Estimated by a model fitted to DFT

| Crystal | Space group | System | Functional | Remark | Result |
|---|---|---|---|---|---|
| hexagonal GaN | - | one Mn atom in place of a host Ga atom paired with Fe on the Ga sublattice at nearest-neighbour distance | surrogate HSE06 | shallow levels aren't counted | transition level above valence band (+2/+1) 0.22 eV |
| anatase TiO2 | I41/amd | Na at a site normally held by Ti as a nearest neighbour of a single Lu atom replacing Ti | ML-estimated HSE06 | shallow levels aren't counted | transition level above valence band (-2/-4) 1.64 eV |
| rutile GeO2 | - | complex of a vacant Ge site and Lu substituting for Ge at nearest-neighbour separation | ML-estimated HSE06 | shallow levels aren't counted | ε(0/-1) referenced to the valence band edge 1.25 eV |
| tetragonal SrTiO3 | - | nearest-neighbour pair of one Al atom in place of a host Ti atom and Ge at a site normally held by Ti | ML-predicted HSE06 | shallow levels aren't counted | ε(+1/-1) referenced to the valence band edge 0.43 eV |
| wurtzite ZnO | P63mc | complex of C at an interstitial site and Sn substituting for Zn at nearest-neighbour separation | surrogate HSE06 | shallow levels aren't counted | location of ε(+4/+3) above the valence band edge 0.19 eV |
| litharge-type SnO | - | Mn_i defect and one N atom in an interstitial position on neighbouring sites | ML-predicted HSE06 | shallow levels aren't counted | energy of the +2/+1 transition above the valence band top 0.27 eV |
| 4H-SiC | - | Br on the C sublattice as a nearest neighbour of one Ga atom in place of a host Si atom | ML-estimated HSE06 | shallow levels aren't counted | +2/+1 level relative to the VBM 2.24 eV |
| InGaZnO4 | P2/m | N on O's site next to Na on In's site, an ordered alloy | ML-predicted HSE06 | shallow levels aren't counted | position of the +4/+3 level above the VBM 0.22 eV |
| α-quartz SiO2 | - | substitutional magnesium on the silicon sublattice next to a copper interstitial | estimated HSE06 | shallow levels aren't counted | -1/-3 charge-state transition energy above the VBM 7.49 eV |
| bixbyite In2O3 | - | Li_In substitutional defect next to the Zn-on-In substitution | surrogate HSE06 | shallow levels aren't counted | transition level for -1/-2 relative to the VBM 1.78 eV |
| monoclinic ZrO2 | - | In-on-Zr substitution as a nearest neighbour of substitutional P on the Zr site | estimated HSE06 | shallow levels aren't counted | -2/-4 ionization level above the VBM 5.06 eV |
| diamond (C) | - | interstitial Cu atom in the first coordination shell of S at a site normally held by C | surrogate HSE06 | shallow levels aren't counted | transition level above valence band (+1/0) 3.61 eV |
| zinc-blende ZnSe | - | Na atom at an interstitial site next to a Ni interstitial | ML-HSE06 | shallow levels aren't counted | ε(+3/+2) above the valence band maximum 0.09 eV |
| zinc-blende GaAs | - | single Na atom replacing Ga directly beside a single Mg atom replacing Ga | estimated HSE06 | shallow levels aren't counted | energy of the -1/-2 transition above the valence band top 0.42 eV |
| α-Al2O3 | R-3c | complex of C at an O site and a Li_i interstitial | ML-HSE06 | shallow levels aren't counted | ε(+1/0) above the valence band maximum 3.1 eV |
| diamond-cubic Ge | - | interstitial Be next to interstitial Cr | surrogate HSE06 | shallow levels aren't counted | +2/+1 thermodynamic level (from VBM) 0.13 eV |
| In0.5Ga0.5As, with In and Ga in alternate (001) planes (the real alloy is mostly random) | - | one C atom in place of a host In atom next to the Cu_Ga substitutional defect | ML-predicted HSE06 | shallow levels aren't counted | 0/-1 ionization level above the VBM 0.15 eV |
| zinc-blende ZnS | F-43m | V_Zn-N_i pair | ML-estimated HSE06 | shallow levels aren't counted | ε(+1/0) above the valence band maximum 0.69 eV |
| HfZrO4 | Pc | single Na interstitial immediately neighbouring one H atom in an interstitial position, an ordered alloy | surrogate HSE06 | shallow levels aren't counted | (0/-1) level measured from the valence band maximum 5.43 eV |
| 2H-MoS2 | P63/mmc | B-on-Mo substitution and the O interstitial side by side | ML-predicted HSE06 | shallow levels aren't counted | transition level above valence band (-2/-3) 1.32 eV |
| hexagonal La2O3 | P-3m1 | first-neighbour pair formed by a single Si atom replacing O and the Mo_La substitutional defect | estimated HSE06 | shallow levels aren't counted | -1/-2 level, VBM-referenced 4.27 eV |
| β-Si3N4 | - | La on the Si sublattice and a single Si atom replacing N on neighbouring sites | ML-HSE06 | shallow levels aren't counted | ε(+4/+3) above the valence band maximum 0.95 eV |
| diamond cubic Si | Fd-3m | Bi_Si-Co_Si pair | ML-HSE06 | shallow levels aren't counted | E(+1/0) − E_VBM 0.35 eV |
| bulk 2H-WSe2 | - | Mn at an interstitial site paired with K substituting for W at nearest-neighbour distance | ML-HSE06 | shallow levels aren't counted | transition level above valence band (0/-1) 0.99 eV |
| wurtzite AlN | - | Ag_Al-Ti_Al pair | ML-estimated HSE06 | shallow levels aren't counted | +1/0 charge-state transition energy above the VBM 0.7 eV |
| bulk 2H-WS2 | - | C on S's site next to Mo on W's site | estimated HSE06 | shallow levels aren't counted | 0/-1 ionization level above the VBM 0.54 eV |
| β-Ga2O3 | - | one Be atom in place of a host Ga atom as a nearest neighbour of substitutional Sc on the Ga site | ML-estimated HSE06 | shallow levels aren't counted | 0/-1 thermodynamic level (from VBM) 1.17 eV |
| wurtzite BeO | - | Ga on O's site next to Ti on Be's site | ML-predicted HSE06 | shallow levels aren't counted | ε(+3/+2) referenced to the valence band edge 1.73 eV |
| Si2N2O | Cmc21 | nearest-neighbour configuration of Sc at a site normally held by Si and a single F atom replacing O | ML-HSE06 | shallow levels aren't counted | transition level above valence band (0/-2) 4.84 eV |
| rutile SnO2 | - | Be_Sn-Li_Sn pair | ML-HSE06 | shallow levels aren't counted | -3/-4 level relative to the VBM 2.62 eV |
| rock-salt MgO | - | F_O substitution paired with a vacant Mg site | estimated HSE06 | shallow levels aren't counted | 0/-1 charge-state transition energy above the VBM 0.72 eV |
| cubic BAs | F-43m | Cl substituting for As and substitutional W on the B site side by side | ML-HSE06 | shallow levels aren't counted | 0/-1 level relative to the VBM 1.69 eV |